# Predictions of a model fitted to DFT for known or invented materials

Formula & Space group & Case & Method & Remark & Result \\
\hline
Ga0.5625Al0.4375N/Zn0.9375Cd0.0625O heterostructure, strained to GaN (0001) & - & - & ML-HSE06 + SOC & this method failed a lab check & conduction-band offset (Cd0.0625Zn0.9375O minus Al0.4375Ga0.5625N) -1.07 eV \\
Zn3Tl/amorphous SiO2 interface & - & - & ML-r²SCAN & a learned potential made the glass & work of adhesion Wad for rigid separation 0.06 J m-2 \\
CsSmS2 (cesium samarium sulfide) & R-3m & T = 300 K & ML-r²SCAN+rVV10 & - & isotopically pure κph 3.6 W/m·K \\
C5H13N3O3 & P-1 & - & ML-r²SCAN & - & high-frequency dielectric constant ε∞ (r2SCAN) 2.44 \\
Cs7SiSb7SeS22 & P-1 & - & ML-r²SCAN & - & bulk modulus 12.6 GPa \\
fcc copper & - & isolated Si solute atom & ML-r²SCAN & - & solution energy relative to the elemental solute -0.22 eV \\
Ir2VO7 & Cc & (22-1) surface & ML-RPBE & - & *CH3 adsorption energy ΔE from RPBE -0.25 eV \\
CaMnTe2 & P-4m2 & (001) surface, from the bulk band edges & ML-HSE06 & - & ionisation energy 6.96 eV \\
Tl3Al5As8 (thallium aluminum arsenide) & P-4 & (001) face, from the bulk band edges & ML-r²SCAN+rVV10 & - & ionisation energy 4.87 eV \\
AcMo(LaO3)2 & R-3 & - & ML-r²SCAN+U & - & conduction-band effective mass 1.61 m_0 \\
Pb0.87Ca0.09Ti0.04O1.04 glass & - & - & ML-r²SCAN with HSE06's shift & a learned potential made the glass; this method failed a lab check & estimated optical band gap (Tauc) 2.64 eV \\
Ni(001) on top of PbO(001) & - & - & ML-r²SCAN+rVV10 & this method failed a lab check & interfacial work of separation 1.09 J m-2 \\
Nd2O2(SO4) & C2/c & - & ML-r²SCAN+rVV10 & - & formation energy -3.00 eV atom⁻¹ \\
amorphous Tm0.6Fe0.4O0.79N0.34 deposited on InP & - & - & ML-r²SCAN with hybrid band edges & a learned potential made the glass; this method failed a lab check; 4f levels left out & conduction-band offset (Tm0.6Fe0.4O0.79N0.34 minus InP) 1.80 eV \\
MoB2O6 & Cm & - & ML-r²SCAN & - & formation energy -2.29 eV atom⁻¹ \\
HgZn2Si3As6 & Fdd2 & interstitial Hg, in the growth that favours it most & ML-r²SCAN with HSE06 band edges & further charges may be stable & defect formation enthalpy with the Fermi energy at midgap 2.60 eV \\
N8H16CoO12 & Ama2 & - & ML-r²SCAN+U+rVV10 & - & conduction-band effective mass 16.0 m_0 \\
KTe2O6 & C2/m & - & ML-r²SCAN & - & high-frequency dielectric constant ε∞ (r2SCAN) 3.94 \\
Si0.62La0.22Ta0.16O1.97 glass & - & - & ML-r²SCAN & a learned potential made the glass & ΔE_form -3.10 eV atom⁻¹ \\
ErAu2 on Si(111) & - & - & ML-r²SCAN with HSE06 band edges & this method failed a lab check; 4f levels left out & Schottky barrier height for electrons 0.40 eV \\
PbIn2S4 & Fddd & Pb vacancy & ML-r²SCAN+rVV10 with HSE06 band edges & further charges may be stable & ε(0/-1) − Ev 0.57 eV \\
I41md NbP(101) on C2/c Nb2O5(111) & - & - & ML-r²SCAN+rVV10 & this method failed a lab check & interfacial work of separation 1.65 J m-2 \\
ordered La2Se2.5S0.5 & Immm & (011) face, from the bulk band edges & ML-r²SCAN+rVV10 & - & ionisation energy 5.85 eV \\
Mg3Cu3Ni4O10 (magnesium copper nickel oxide) & P-1 & - & ML-HSE06 & - & estimated band gap 3.06 eV \\